Estimates, from a fitted model

ML-estimated hardness [GPa]:
VC5 (Cmmm, no. 65): 38.3
FeAs2S4: 1.49
Ca0.931Mg1.961Cd0.1Al0.008: 2.12
La3MnNi7: 4.68
Gd2.985Nd0.015Sc1.99Cr0.01Ga3O12: 11.7
Zr5B6: 20.8
MgS0.3Te0.7O4: 6.1
Ta0.81V0.19C: 34.8
Ti0.86W0.14C: 32.4
YbFe4Ni (Pbam, no. 55): 4.66
Sr5CuSn3: 2.14
Fd-3m Gd2C: 3.21
La2(CO3)3: 4.39
Ni2Nb9Se6: 5.9
CuAgHgPbSe4: 0.96
Al2SiN4F2: 11.9